Surrogate-model predictions for possibly hypothetical materials (not calculations):

We ran ML-r2SCAN meta-GGA on tetragonal Ba1 Ti2 Zn2 (P4/mbm, no. 127) and found that its elastic constant C66 is 36.5 GPa.
When tetragonal Ag10 Mg2 Mn1 Zn3 (I4/mmm, no. 139) is calculated with ML-r2SCAN meta-GGA, the elastic constant C66 is 23.4 GPa.
We ran ML-r2SCAN meta-GGA on monoclinic Au1 Pb2 Y1 (P2₁/m, no. 11) and found that its elastic constant C66 is 26.1 GPa.
We ran ML-r2SCAN meta-GGA on orthorhombic Ca3 Mg2 Pd2 Si4 (Immm, no. 71) and found that its elastic constant C66 is 43.0 GPa.
When BiB6Co5 (Immm) is calculated with ML-r2SCAN meta-GGA, the elastic constant C66 is 101.1 GPa.
We ran ML-r2SCAN meta-GGA on tetragonal RbTcO₄ (rubidium pertechnetate) (I4₁/a, no. 88) and found that its elastic constant C66 is 10.2 GPa.
When monoclinic Mn4 Pd5 Pt1 (C2/m, no. 12) is calculated with ML-r2SCAN meta-GGA, the elastic constant C66 is 95.2 GPa.
We ran ML-r2SCAN meta-GGA on orthorhombic Al2 Fe3 Ni3 Y8 (Pmm2, no. 25) and found that its elastic constant C66 is 37.2 GPa.
When monoclinic Cu1 Ge2 Nb1 (P2₁/m, no. 11) is calculated with ML-r2SCAN meta-GGA, the elastic constant C66 is 90.8 GPa.
When orthorhombic Al2 Y5 (Ibam, no. 72) is calculated with ML-r2SCAN meta-GGA, the elastic constant C66 is 34.7 GPa.
When monoclinic Al1 Cs1 Rb1 S4 Tl1 (C2, no. 5) is calculated with ML-r2SCAN meta-GGA, the elastic constant C66 is 8.4 GPa.
When tetragonal Ga1 In2 Ru1 (I4/mmm, no. 139) is calculated with ML-r2SCAN meta-GGA, the elastic constant C66 is 69.0 GPa.
We ran ML-r2SCAN+rVV10 on orthorhombic Hg4 S1 Se3 (Pmn2₁, no. 31) and found that its elastic constant C66 is 11.0 GPa.
When monoclinic NiMoO₄ (nickel molybdate) (P2/c, no. 13) is calculated with ML-r2SCAN+U, the elastic constant C66 is 58.7 GPa.
We ran ML-r2SCAN meta-GGA on tetragonal Bi1 Pd6 Sn1 (P4/mmm, no. 123) and found that its elastic constant C66 is 55.7 GPa.
When triclinic Ca2 Cl1 F7 O1 Tl2 (P1, no. 1) is calculated with ML-r2SCAN meta-GGA, the elastic constant C66 is 21.2 GPa.
When monoclinic LaGeBO₅ (lanthanum borogermanate) (P2₁/c, no. 14) is calculated with ML-r2SCAN meta-GGA, the elastic constant C66 is 58.0 GPa.
When SrCuCr2 (Cmcm) is calculated with ML-r2SCAN meta-GGA, the elastic constant C66 is 22.4 GPa.
When orthorhombic Ir1 Ru1 Zn4 (P2₁2₁2₁, no. 19) is calculated with ML-r2SCAN meta-GGA, the elastic constant C66 is 78.0 GPa.
When AlP3N6 (P21/c) is calculated with ML-r2SCAN meta-GGA, the elastic constant C66 is 147.0 GPa.
When monoclinic Ga2 O1 Sc2 (C2/m, no. 12) is calculated with ML-r2SCAN meta-GGA, the elastic constant C66 is 62.0 GPa.
We ran ML-r2SCAN+rVV10 on orthorhombic Bi2 Te4 Zn1 (Pbcn, no. 60) and found that its elastic constant C66 is 13.5 GPa.
When tetragonal As1 Hf1 Th1 (I4/mmm, no. 139) is calculated with ML-r2SCAN meta-GGA, the elastic constant C66 is 82.8 GPa.
When monoclinic B3 Mg4 N2 Ni3 (C2/m, no. 12) is calculated with ML-r2SCAN meta-GGA, the elastic constant C66 is 87.4 GPa.
When TaIr3Pa2 (Aea2) is calculated with ML-r2SCAN meta-GGA, the elastic constant C66 is 53.2 GPa.
We ran ML-r2SCAN meta-GGA on monoclinic Pr7 Pt5 (C2/m, no. 12) and found that its elastic constant C66 is 20.9 GPa.
We ran ML-r2SCAN meta-GGA on orthorhombic Al3 Co3 Ga8 Hf2 (I2₁2₁2₁, no. 24) and found that its elastic constant C66 is 79.0 GPa.
When tetragonal Al3 Na2 Nb1 (P4/mmm, no. 123) is calculated with ML-r2SCAN meta-GGA, the elastic constant C66 is 41.0 GPa.
When Ba7PbNb16O48 (Fmm2) is calculated with ML-r2SCAN meta-GGA, the elastic constant C66 is 48.0 GPa.
We ran ML-r2SCAN meta-GGA on orthorhombic Pd1 Si3 Y3 (Imm2, no. 44) and found that its elastic constant C66 is 76.8 GPa.
When orthorhombic Ge4 Te1 Y5 (Pmmn, no. 59) is calculated with ML-r2SCAN meta-GGA, the elastic constant C66 is 53.6 GPa.
When InTa2N2 (Amm2) is calculated with ML-r2SCAN meta-GGA, the elastic constant C66 is 115.9 GPa.